# Neural-network predictions (not calculations)

Formula	Symmetry	System	Theory	Result
Na2HfF6 (sodium hexafluorohafnate(IV))	No. 150	at 300 K	ML-r2SCAN	lattice thermal conductivity κ_pure of isotopically pure material 1.07 W/(m K)
IrSbAs	No. 14	at 300 K	ML-r2SCAN	lattice thermal conductivity κ_pure of isotopically pure material 24.7 W/(m K)
BaAlSiH	P3m1	at 300 K	ML-r2SCAN	lattice thermal conductivity κ_pure of isotopically pure material 10.5 W/(m K)
Rb6Si2O7	No. 14	-	ML-r2SCAN	lattice contribution to the thermal conductivity at 300 K (directional average, single isotope per element, r2SCAN + BTE) 0.69 W/(m K)
TiTaVIr3Ge2Bi	No. 8	at 300 K	ML-r2SCAN	lattice thermal conductivity κ_pure of isotopically pure material 13.2 W/(m K)
Mg4TeSe2S	No. 115	-	ML-r2SCAN	lattice contribution to the thermal conductivity at 300 K (directional average, single isotope per element, r2SCAN + BTE) 11.4 W/(m K)
Ca2AlSbO6	R-3	at 300 K	ML-r2SCAN	lattice thermal conductivity κ_pure of isotopically pure material 4.4 W/(m K)
Ba3Na3Y2BiB6O18	P-1	at 300 K	ML-r2SCAN	lattice thermal conductivity κ_pure of isotopically pure material 1.10 W/(m K)
Ba4HoO(BO3)3	No. 8	at 300 K	ML-r2SCAN	lattice thermal conductivity κ_pure of isotopically pure material 1.00 W/(m K)
Rb4Mg3H10	Cmce	at 300 K	ML-r2SCAN	lattice thermal conductivity κ_pure of isotopically pure material 2.30 W/(m K)
AgGaSnSe4	No. 82	-	ML-r2SCAN	lattice contribution to the thermal conductivity at 300 K (directional average, single isotope per element, r2SCAN + BTE) 2.14 W/(m K)
RbNaScNbO5	No. 129	at 300 K	ML-r2SCAN	lattice thermal conductivity κ_pure of isotopically pure material 3.04 W/(m K)